Properties predicted by machine learning for materials that may not exist.

compound  functional  free energy of segregation to grain boundaries [eV]
Si-doped hcp-Co at 650 K  ML-DFT-r2SCAN  -0.3
Ni with B in solid solution (600 K)  ML-DFT-r2SCAN  -1.6
Cu with In in solid solution (850 K)  ML-DFT-r2SCAN  -0.5
Mo with Br in solid solution (650 K)  ML-DFT-r2SCAN  -1.7